Neural-network predictions for real and hypothetical materials (not first-principles results)

With ML-r²SCAN with HSE06 band edges, we obtain for an interstitial H atom (Hᵢ) in Rh2O3(II)-type gallia (Δμ at the growth limit of lowest defect ΔHf) (remark: further charges may be stable) a formation energy with Fermi level in mid gap of 0.53 eV.
Calculations on a Ga-on-Be substitution (Ga_{Be}) in BeO (beryllium monoxide) (space group P6₃mc, #186) (Δμ at the growth limit of lowest defect ΔHf) with ML-r²SCAN with HSE06 band edges (remark: further charges may be stable) yield a formation energy with Fermi level in mid gap of 2.04 eV.
With ML-r²SCAN+rVV10 with HSE06 band edges, we obtain for Se vacancy in Zn2TeSe (space group P3m1) (in the growth that favours it most) (remark: further charges may be stable) a formation energy with Fermi level in mid gap of 2.12 eV.
With an ML model of the study of a defect (r²SCAN+rVV10, against HSE06's band edges), we obtain for a Ga-on-Ge substitution (Ga_{Ge}) in MgGeSb₂ (space group I4̄2d, #122) (remark: further charges may be stable) a defect's formation energy in mid-gap, under the growth that favours it of 0.04 eV.
Calculations on P on C's site in Al4C2SeS (space group I-4) (in the growth that favours it most) with ML-r²SCAN with HSE06 band edges (remark: further charges may be stable) yield a formation energy with Fermi level in mid gap of 0.27 eV.
With ML-r²SCAN with HSE06 band edges, we obtain for an Ag interstitial (Agᵢ) in DyAgSe₂ (space group I4₁md, #109) (Δμ at the growth limit of lowest defect ΔHf) (remark: further charges may be stable) a formation energy with Fermi level in mid gap of 0.85 eV.
Calculations on a vacant Ni site (Va_{Ni}) in Ni₃(AsO₄)₂ (nickel orthoarsenate) (space group P2₁/c, #14) (Δμ at the growth limit of lowest defect ΔHf) with ML-r²SCAN with HSE06 band edges (remark: further charges may be stable) yield a formation energy with Fermi level in mid gap of 2.42 eV.
With ML-r²SCAN with HSE06 band edges, we obtain for La on Ca's site in CaSc2TiO6 (space group R3) (in the growth that favours it most) (remark: further charges may be stable) a formation energy with Fermi level in mid gap of -0.76 eV.
With ML-r²SCAN+rVV10 with HSE06 band edges, we obtain for a vacant S site (Va_{S}) in InSiS₃ (space group C2/m, #12) (Δμ at the growth limit of lowest defect ΔHf) (remark: further charges may be stable) a formation energy with Fermi level in mid gap of 1.08 eV.
Calculations on a Fe-on-Ga substitution (Fe_{Ga}) in ordered Ga₁.₅Al₀.₅O₃ (space group R3̄, #148) (Δμ at the growth limit of lowest defect ΔHf) with ML-r²SCAN with HSE06 band edges (remark: further charges may be stable) yield a formation energy with Fermi level in mid gap of 0.43 eV.
With ML-r²SCAN+rVV10 with HSE06 band edges, we obtain for Pm on Ca's site in Ca6Sb2AsP (space group P21/c) (in the growth that favours it most) (remark: further charges may be stable) a formation energy with Fermi level in mid gap of 0.65 eV.
Calculations on a Pm-on-Pd substitution (Pm_{Pd}) in PdS (palladium monosulfide) (space group P4₂/m, #84) (Δμ at the growth limit of lowest defect ΔHf) with ML-r²SCAN with HSE06 band edges (remark: further charges may be stable) yield a formation energy with Fermi level in mid gap of 0.66 eV.